Estimates, from a fitted model

ML-estimated C11 [GPa]:
Ru0.04Fe0.96: 219
Sr5Mg3Sb4C6O30: 159
Zr2.7Cr0.3: 132
TlCuF3: 72
LaB2Ir2C: 307
RuGe1.96Si0.04: 278
TlSmS2 (R-3m): 81
AsH5 (P6_3/mmc): 8.8
F2: 6.3
Mg1.5Cd0.5Ge: 107
K2Ho2S7: 80
K3BSe3: 25.4
V0.41Ni0.59: 271
Zr0.25Ti0.75: 148
EuCu3Os3: 244
LiCdF3: 129
S3Bi10: 75
PbMg0.45Nb0.55O3: 171
Ba2Sn: 30.4
YbAs3: 135
Au0.96Ge0.04: 187
Nb2ZnPb3O9: 159
Sn0.04Mn0.96O (Fm-3m): 212
Eu0.4La0.6: 29.1